Machine-learning estimates, not calculations

With surrogate HSE06, we obtain for the Ge_Mo substitutional defect paired with a single Li interstitial at nearest-neighbour distance in bulk 2H-MoS2 a binding energy (positive if they attract) (Ge_Mo(-2) + Li_i(+1) → Ge_Mo–Li_i(-1)) of 1.06 eV.

With estimated HSE06, we obtain for the nearest-neighbour configuration of the Fe_Zr substitutional defect and Cu at an interstitial site in monoclinic ZrO2 a binding energy (positive if they attract) (Fe_Zr(-1) + Cu_i(+2) → Fe_Zr–Cu_i(+1)) of 1.09 eV.

Calculations on Li on Ga's site next to Sn on Ga's site in wurtzite GaN in P63mc with estimated HSE06 yield an energy gain upon Li_Ga(-2) + Sn_Ga(+1) → Li_Ga–Sn_Ga(-1) of 1.01 eV.

Calculations on a complex of a Co atom at an interstitial site and a Fe_i interstitial in silicon with ML-estimated HSE06 yield a binding energy (positive if they attract) (between neutral defects) of 0.34 eV.

With surrogate HSE06, we obtain for a complex of substitutional C on the As sublattice and Y in place of one Ga atom in ZB GaAs a pair binding energy (C_As(-1) + Y_Ga(0) → C_As–Y_Ga(-1)) of 0.31 eV.

With ML-predicted HSE06, we obtain for substitutional carbon on the oxygen sublattice paired with a chromium interstitial in sinoite (Si2N2O) an energy released by the reaction C_O(-2) + Cr_i(0) → C_O–Cr_i(-2) of 0.94 eV.

Calculations on substitutional N on the O sublattice beside Li substituting for Sn in rutile SnO2 with ML-predicted HSE06 yield a binding energy (positive if they attract) (Li_Sn(0) + N_O(+4) → Li_Sn–N_O(+4)) of 5.53 eV.

With ML-estimated HSE06, we obtain for the Se_O-Y_Al complex in alpha-Al2O3 in R-3c a fixed-charge binding energy (q = +4) of 0.77 eV.

Calculations on the Ba_Zr-La_Zr pair in HfZrO4 in Pc (an ordered alloy) with ML-HSE06 yield a binding energy of the complex formed via Ba_Zr(+1) + La_Zr(-1) → Ba_Zr–La_Zr(0) of 0.3 eV.

Calculations on substitutional As on the C site immediately neighbouring Cd at a site normally held by C in cubic diamond (C) with estimated HSE06 yield a binding energy of the pair in charge state +1 of 1.45 eV.

With ML-HSE06, we obtain for Re substituting for Al next to C at a site normally held by N in wurtzite AlN a binding energy at E_F = mid-gap of 1.66 eV.

Calculations on the Co interstitial in the first coordination shell of Zn on the Ga sublattice in GaSb-I with ML-predicted HSE06 yield a binding energy (positive if they attract) (between neutral defects) of 1.12 eV.

With surrogate HSE06, we obtain for one Si atom in place of a host Ge atom directly beside one Cu atom in an interstitial position in germanium a binding energy of the complex formed via Si_Ge(0) + Cu_i(+1) → Si_Ge–Cu_i(+1) of 0.04 eV.

Calculations on the Ti-on-Hf substitution paired with the Be_i defect at nearest-neighbour distance in ferroelectric orthorhombic HfO2 with estimated HSE06 yield a binding energy of the pair in charge state -2 of 0.44 eV.

Calculations on the Li_Sc substitutional defect with substitutional Sn on the Sc site as its nearest neighbour in bixbyite Sc2O3 with ML-estimated HSE06 yield a charge-conserving binding energy for Li_Sc(-2) + Sn_Sc(+1) → Li_Sc–Sn_Sc(-1) of 0.63 eV.

With surrogate HSE06, we obtain for one O atom in place of a host Ga atom as a nearest neighbour of an extra Ni atom between lattice sites in beta-Ga2O3 an association energy for O_Ga(+1) + Ni_i(+1) → O_Ga–Ni_i(+2) of 1.46 eV.